Estimates for ideal, clean interfaces

crystal, theory, remark, result
P63/mmc Sr(10-11) on Pnma BeAl2O4(100), surrogate r2SCAN+rVV10, this method failed a lab check: work of separation, interface separation energy 2.06 J/m^2
In(101) on a CrB-type YSi(111) substrate, surrogate r2SCAN+rVV10, "this method has passed no lab check, and failed one on pairs that react", work of interfacial separation per unit area 1.35 J/m^2
Hf3Si2(110) (P4/mbm)/Pt2Si(101) (I4/mmm) junction, surrogate r2SCAN+rVV10, -, interface separation energy 4.24 J/m^2
Cu(001) on a Co2Si-type Ni2Si(100) substrate, surrogate r2SCAN+rVV10, "this method has passed no lab check, and failed one on pairs that react", work of interfacial separation per unit area 3.24 J/m^2
GaN(11-20) (P63mc)/Ba3V2O8(0001) (R-3m) junction, surrogate r2SCAN+rVV10, -, interface separation energy 0.69 J/m^2
P63/mmc RhTe(10-11) on P63/mmc MoTe2(0001), surrogate r2SCAN+rVV10, this method failed a lab check: work of separation, interface separation energy 0.4 J/m^2
P21/c GeS2(001) on I4/mcm CsN3(100), surrogate r2SCAN+rVV10, -, interface separation energy 0.24 J/m^2
Fm-3m Co2MnAl(111) on P4/mbm YB4(100), surrogate r2SCAN+rVV10, -, interface separation energy 3.87 J/m^2
TiC(100) (Fm-3m)/TiB2(10-12) (P6/mmm) junction, surrogate r2SCAN+rVV10, -, interface separation energy 4.19 J/m^2
NbN(10-10) (P-6m2)/Cu2GeTe3(121) (Imm2) junction, surrogate r2SCAN+rVV10, -, interface separation energy 0.63 J/m^2
CaAg(001) (Cmcm)/Fe3O4(111) (Fd-3m) junction, surrogate r2SCAN+rVV10, -, interface separation energy 2.09 J/m^2
PdCoO2(01-15) (R-3m)/NbPd3(001) (I4/mmm) junction, surrogate r2SCAN+rVV10, -, interface separation energy 3.98 J/m^2
MoO2(010) (P21/c)/AlN(11-20) (P63mc) junction, surrogate r2SCAN+rVV10, this method failed a lab check: work of separation, interface separation energy 1.93 J/m^2
Li(110) (Im-3m)/Cu(100) (Fm-3m) junction, surrogate r2SCAN+rVV10, -, interface separation energy 2.05 J/m^2
YSi2(10-10) (P6/mmm)/Zr5Te4(110) (I4/m) junction, surrogate r2SCAN+rVV10, -, interface separation energy 1.2 J/m^2
Mo2B(211) (I4/mcm)/TiAlN2(110) (P4/mmm) [rock salt (100)] junction, surrogate r2SCAN+rVV10, -, interface separation energy 2.54 J/m^2
TiC(100) (Fm-3m)/Ca(111) (Fm-3m) junction, surrogate r2SCAN+rVV10, -, interface separation energy 1.78 J/m^2
SrPd5(10-10) (P6/mmm)/ScRh3(100) (Pm-3m) junction, surrogate r2SCAN+rVV10, -, interface separation energy 3.67 J/m^2
Fm-3m NbN(100) on Fm-3m CaSe(100), surrogate r2SCAN+rVV10, this method failed a lab check: work of separation, interface separation energy 0.68 J/m^2
FeNi3(110) (Pm-3m)/InF3(01-12) (R-3c) junction, surrogate r2SCAN+rVV10, this method failed a lab check: work of separation, interface separation energy 1.35 J/m^2
4H SiC(10-10)/Ba2BiSbO6(0001) (R-3) junction, surrogate r2SCAN+rVV10, -, interface separation energy 2.06 J/m^2
Pbcn W2C(111) on P63/mmc Mg(10-11), surrogate r2SCAN+rVV10, -, interface separation energy 3 J/m^2
ZnF2(110) (P42/mnm)/Ag2MoO4(110) (Fd-3m) junction, surrogate r2SCAN+rVV10, -, interface separation energy 0.67 J/m^2
LaH2(111) (Fm-3m)/RbDyO2(10-14) (R-3m) junction, surrogate r2SCAN+rVV10, this method failed a lab check: work of separation, interface separation energy 0.94 J/m^2